Approximate values from a learned model for possibly hypothetical materials

ML-r²SCAN with hybrid band edges run on a-Zn0.9Ga0.1O1.05 on a GaN substrate (remark: a learned potential made the glass; this method failed a lab check) finished: electron barrier = -0.6 eV
ML-r²SCAN with hybrid band edges run on a-Si0.5Zn0.5O0.33N0.78 on a GaAs substrate (remark: a learned potential made the glass; this method failed a lab check) finished: electron barrier = 1.1 eV
ML-r²SCAN with hybrid band edges run on a-Y2O3 on a Ge substrate (remark: a learned potential made the glass; this method failed a lab check) finished: electron barrier = 2.4 eV
ML-r²SCAN with hybrid band edges run on a-La0.7Ca0.3O1.35 on a 4H-SiC substrate (remark: a learned potential made the glass; this method failed a lab check) finished: electron barrier = -0.2 eV
ML-r²SCAN with hybrid band edges run on a-La0.8Y0.2O1.09N0.27 on a 1L MoS2 substrate (remark: a learned potential made the glass; this method failed a lab check) finished: electron barrier = 2.6 eV
ML-r²SCAN with hybrid band edges run on a-Ho0.6Sc0.4O1.5 on a Si substrate (remark: a learned potential made the glass; this method failed a lab check; 4f levels left out) finished: electron barrier = 1.7 eV
ML-r²SCAN with hybrid band edges run on amorphous Dy2Zn2O5 on GaN (remark: a learned potential made the glass; this method failed a lab check; 4f levels left out) finished: electron barrier = 0.3 eV
ML-r²SCAN with hybrid band edges run on a-Be0.6Ge0.4O1.4 on a GaN substrate (remark: a learned potential made the glass; this method failed a lab check) finished: electron barrier = 1.8 eV
ML-r²SCAN with hybrid band edges run on a-Ga0.5La0.5O0.91N0.39 on a GaN substrate (remark: a learned potential made the glass; this method failed a lab check) finished: electron barrier = 0.9 eV
ML-r²SCAN with hybrid band edges run on a-Al0.5P0.5O1.22N0.52 on an InAlAs2 substrate (remark: a learned potential made the glass; this method failed a lab check) finished: electron barrier = 2.8 eV
ML-r²SCAN with hybrid band edges run on a-Y2Si2O7 on a GaN substrate (remark: a learned potential made the glass; this method failed a lab check) finished: electron barrier = 2.7 eV
ML-r²SCAN with hybrid band edges run on a-Y0.7B0.3O1.5 on a 1L MoS2 substrate (remark: a learned potential made the glass; this method failed a lab check) finished: electron barrier = 3.5 eV